| Crystal | Functional | Interfacial distance [Å] |
|---|---|---|
| Co(0001) on Ni2Si(100) (Co2Si structure) | ML-r²SCAN+rVV10 | 1.68 |
| Pt(001) on N-ended Ta2N(11−21) (ε-Fe2N structure) | ML-r²SCAN+rVV10 | 1.37 |
| Pb(001) on V-ended SrVO3(001) (cubic perovskite structure) | ML-r²SCAN+rVV10 | 2.72 |
| CuPd(110) on PtCoO2(01−12) (delafossite structure) | ML-r²SCAN+rVV10 | 1.83 |
| V-terminated VB2 (0001) (aluminium diboride type)/Os (0001) interface | ML-r²SCAN+rVV10 | 2.17 |
| B-terminated W2B (001) (CuAl2 type)/Ta (110) interface | ML-r²SCAN+rVV10 | 1.45 |
| Sc2O3 (110) (bixbyite type)/Na (110) interface | ML-r²SCAN+rVV10 | 2.01 |
| Ni2B (112) (CuAl2 type)/AgMg (110) interface | ML-r²SCAN+rVV10 | 1.67 |
| NbSi2 (0001) (C40 type)/Fe (110) interface | ML-r²SCAN+rVV10 | 2.07 |
| K(110) on Nb-ended Nb2AlC(0001) (211 MAX structure) | ML-r²SCAN+rVV10 | 3.26 |
| MoSi-terminated Mo5Si3 (110) (W5Si3 type)/Fe (110) interface | ML-r²SCAN+rVV10 | 1.85 |
| Ag(111) on NaCl(110) (rock salt structure) | ML-r²SCAN+rVV10 | 2.85 |
| Si-terminated Ti3SiC2 (0001) (312 MAX type)/La (111) interface | ML-r²SCAN+rVV10 | 2.21 |
| CeO2 (111) (fluorite type)/Au (001) interface | ML-r²SCAN+rVV10 | 2.22 |
| Ti(0001) on N-ended Ta2N(0001) (ε-Fe2N structure) | ML-r²SCAN+rVV10 | 1.15 |
| NaF (001) (rock salt type)/Cu (001) interface | ML-r²SCAN+rVV10 | 2.62 |
| NbN (001) (rock salt type)/Ir (111) interface | ML-r²SCAN+rVV10 | 2.23 |
| Sr-terminated SrVO3 (001) (cubic perovskite type)/Rh (001) interface | ML-r²SCAN+rVV10 | 2.66 |
| MoO2 (−101) (tugarinovite type)/Ir (001) interface | ML-r²SCAN+rVV10 | 1.48 |
| Ti(0001) on YAlO3(010) (orthorhombic perovskite structure) | ML-r²SCAN+rVV10 | 1.32 |
| NaTaO3 (120) (orthorhombic perovskite type)/Cd (0001) interface | ML-r²SCAN+rVV10 | 2.50 |
| Pd2Si (0001) (Fe2P type)/Cu3Au (111) interface | ML-r²SCAN+rVV10 | 1.92 |
| V-terminated SrVO3 (001) (cubic perovskite type)/CoAl (110) interface | ML-r²SCAN+rVV10 | 1.81 |
| Al3Sc(111) on LiAlO2(100) (γ-LiAlO2 structure) | ML-r²SCAN+rVV10 | 2.39 |